Estimates, from a fitted model

Columns: ML-estimated room-temperature thermal conductivity [W m⁻¹ K⁻¹]; ML-estimated melting point T_m [K]; ML-estimated highest phonon frequency [cm⁻¹]
NdOI0.7Br0.3 = 2.45 1659 484
Zr0.25Ti0.75CoSb = 13.8 1741 277
GeSiTe3 = 1.31 774 489
MgFe2SiS5 = 2.00 1416 547
GdAgCdP2 (gadolinium silver cadmium phosphide) = 1.73 1362 297
H8O7PbRu4 = 2.49 821 2304
Ge2Nd2O7 (P41) = 1.93 1698 841
intermetallic FeNiTb = 9.4 1301 240
Ca4InO8Sb = 2.80 2145 682
SrAlAgTe3 = 0.69 1188 268
VMg2Sb2 (vanadium magnesium antimonide) = 2.94 1374 296
BaSc2Se4 (barium scandium selenide) = 1.54 1714 275
ErK3O8P2 = 1.69 1589 1112
GdOS2Sb = 1.84 1354 495
Zr0.6Y0.4O1.926 (zirconium yttrium oxide) = 2.57 2594 787
intermetallic MnNbSr3 = 1.48 936 210
Bi3NbO7 (bismuth niobium oxide) (Fm-3m) = 0.85 1422 836
Cs2S3Si = 0.76 993 624
B2Mg3O8Pd (C2/m) = 6.0 1539 1205
intermetallic YNiCd = 18.5 1206 209
NdAlS2.4O0.6 = 1.79 1518 556
SrAg2SnSe4 (strontium silver tin selenide) (I222) = 0.51 1109 236
Ca0.37Na2.63CdSb2 (calcium sodium cadmium antimonide) = 0.75 960 209
Pb0.3Sn0.79Se0.21Te0.7 = 0.81 952 93.9
C4Nb2O13 = 4.59 855 1633
CrN2 (chromium nitride) (Pnnm) = 51 1826 937
GeS0.1Se0.9 = 1.36 847 274
In3SbS3 = 1.05 1071 321
O0.8Ti0.2MnSb = 3.23 1226 439
Li4PbCl6 (lithium lead chloride) = 0.73 755 309
Sc8Se (scandium selenide) (P-62m) = 7.1 1794 264
AgH (silver hydride) = 3.47 696 1050